Estimated by a model fitted to DFT

surrogate HSE06 run on monoclinic HfO2 [P21/c], complex of C on the O sublattice and a single As atom replacing Hf at nearest-neighbour separation (remark: shallow levels aren't counted) finished: +1/-1 ionization level above the VBM = 2.98 eV
ML-estimated HSE06 run on α-quartz SiO2, nearest-neighbor pair of P replacing an O atom and C at an O site (remark: shallow levels aren't counted) finished: E(0/-1) − E_VBM = 5 eV
ML-estimated HSE06 run on cubic GaP, one Ta atom in place of a host Ga atom next to one Li atom in an interstitial position (remark: shallow levels aren't counted) finished: +2/+1 charge-state transition energy above the VBM = 0.84 eV
surrogate HSE06 run on diamond cubic Si, interstitial Cr next to interstitial Li (remark: shallow levels aren't counted) finished: +2/+1 level, VBM-referenced = 0.63 eV
estimated HSE06 run on 4H-SiC, interstitial Ni beside Cl substituting for C (remark: shallow levels aren't counted) finished: transition level for 0/-1 relative to the VBM = 2.78 eV
ML-HSE06 run on molybdenite (MoS2) [P63/mmc], first-neighbour pair formed by one Zn atom in place of a host Mo atom and a single W atom replacing Mo (remark: shallow levels aren't counted) finished: location of ε(-2/-3) above the valence band edge = 1.13 eV
ML-estimated HSE06 run on rutile GeO2, Mg on Ge's site next to N on O's site (remark: shallow levels aren't counted) finished: ε(+1/0) referenced to the valence band edge = 1.53 eV
ML-predicted HSE06 run on diamond, complex of Al on the C site and a Ga atom occupying a C site (remark: shallow levels aren't counted) finished: 0/-1 charge-state transition energy above the VBM = 3.58 eV